Estimates for ideal, clean interfaces

At the ML-r²SCAN+rVV10 level, Cd(0001) on YVO4(100) (remark: this method failed a lab check: a work of adhesion's change between two substrates) shows a work of separation of 0.44 J/m².

According to ML-r²SCAN+rVV10, Cmcm NiB(010) on Pm-3m PrB6(111) has a work of separation of 2.05 J/m².

According to ML-r²SCAN+rVV10, YOF(01-12) [R-3m] with a LaTe(100) [Fm-3m] overlayer (remark: this method failed a lab check: work of separation) has a work of separation of 0.81 J/m².

At the ML-r²SCAN+rVV10 level, Hf3Ge2(110) [P4/mbm] with a NbAs(001) [I4_1md] overlayer shows a work of separation of 4.21 J/m².

According to ML-r²SCAN+rVV10, F-43m InP(110) on R-3m RbLuSe2(10-14) has a work of separation of 0.61 J/m².

At the ML-r²SCAN+rVV10 level, Ca(001) on Ni2Si(101) (remark: this method has passed no lab check, and failed one on pairs that react) shows a work of separation of 2.46 J/m².

According to ML-r²SCAN+rVV10, W(111) [Im-3m] with a Zr5Te4(110) [I4/m] overlayer has a work of separation of 2.13 J/m².

According to ML-r²SCAN+rVV10, Nb(110) on WSi2(101) (remark: this method has passed no lab check, and failed one on pairs that react) has a work of separation of 4.19 J/m².

At the ML-r²SCAN+rVV10 level, ZnO2H2(001) [P2_12_12_1] with a TcP3(100) [Pnma] overlayer shows a work of separation of 1.25 J/m².

At the ML-r²SCAN+rVV10 level, Ga2O3(0001) [R-3c] with a MoS2(0001) [P6_3/mmc] overlayer shows a work of separation of 0.44 J/m².

At the ML-r²SCAN+rVV10 level, RbDyO2(0001) [R-3m] with an YbHg(111) [Pm-3m] overlayer (remark: this method failed a lab check: work of separation) shows a work of separation of 0.47 J/m².

At the ML-r²SCAN+rVV10 level, SrHg(100) [Pm-3m] with a PdCoO2(0001) [R-3m] overlayer shows a work of separation of 4.61 J/m².

At the ML-r²SCAN+rVV10 level, YGe(010) [Cmcm] with an As(0001) [R-3m] overlayer shows a work of separation of 1.25 J/m².

At the ML-r²SCAN+rVV10 level, Pnma Fe3C(010) on Fd-3m LuRh2(111) shows a work of separation of 4.72 J/m².

According to ML-r²SCAN+rVV10, Mo2N(100) [I4_1/amd] with a Mg(0001) [P6_3/mmc] overlayer has a work of separation of 2.4 J/m².

According to ML-r²SCAN+rVV10, Ag2SeO4(001) [Fddd] with a Hf2N2S(0001) [P-3m1] overlayer has a work of separation of 1.19 J/m².

According to ML-r²SCAN+rVV10, YSi(111) [Cmcm] with a NbIr3(110) [Pm-3m] overlayer has a work of separation of 4.24 J/m².

According to ML-r²SCAN+rVV10, La2O2Te(101) [I4/mmm] with a Ge4As2Te7(0001) [R-3m] overlayer has a work of separation of 0.43 J/m².

According to ML-r²SCAN+rVV10, MnPt(001) [P4/mmm] with a RuAl(100) [Pm-3m] overlayer has a work of separation of 5.52 J/m².

At the ML-r²SCAN+rVV10 level, Nb3S4(10-10) [P6_3/m] with a CuAu3(111) [Pm-3m] overlayer shows a work of separation of 1.63 J/m².

At the ML-r²SCAN+rVV10 level, P-6m2 WC(10-10) on P6/mmm AlB2(10-11) shows a work of separation of 3.31 J/m².

At the ML-r²SCAN+rVV10 level, K2Se(111) [Fm-3m] with a Nb2O5(100) [C2/c] overlayer shows a work of separation of 0.39 J/m².

According to ML-r²SCAN+rVV10, MnF2(100) [P4_2/mnm] with a PtTe(0001) [R-3m] overlayer (remark: this method failed a lab check: work of separation) has a work of separation of 0.27 J/m².

According to ML-r²SCAN+rVV10, Fd-3m TiW(110) [bcc (110)] on P63/mmc Be(0001) has a work of separation of 4.14 J/m².

At the ML-r²SCAN+rVV10 level, Cu(001) on InTaO4(010) (remark: this method failed a lab check: a work of adhesion's change between two substrates) shows a work of separation of 1.47 J/m².

According to ML-r²SCAN+rVV10, Bi(0001) on B2O3(01−11) (trigonal boria structure) (remark: this method failed a lab check: a work of adhesion's change between two substrates) has a work of separation of 0.2 J/m².

At the ML-r²SCAN+rVV10 level, La4Ti3O12(0001) [R-3] with a TiTe2(0001) [P-3m1] overlayer (remark: this method failed a lab check: work of separation) shows a work of separation of 0.35 J/m².

At the ML-r²SCAN+rVV10 level, I4/mcm Ta5Si3(110) on Fm-3m Al(111) shows a work of separation of 3.51 J/m².

At the ML-r²SCAN+rVV10 level, Pd(001) on TiAl-terminated Ti3AlC(001) (remark: this method has passed no lab check, and failed one on pairs that react) shows a work of separation of 4.51 J/m².

According to ML-r²SCAN+rVV10, MgI2(0001) [P-3m1] with a Nb3Si2(110) [P4/mbm] overlayer (remark: this method failed a lab check: work of separation) has a work of separation of 0.46 J/m².

According to ML-r²SCAN+rVV10, MgS(100) [Fm-3m] with a ZrMo2(100) [Fd-3m] overlayer (remark: this method failed a lab check: work of separation) has a work of separation of 1.9 J/m².

According to ML-r²SCAN+rVV10, ZrSi2(021) [Cmcm] with a PtSi(101) [Pnma] overlayer has a work of separation of 2.87 J/m².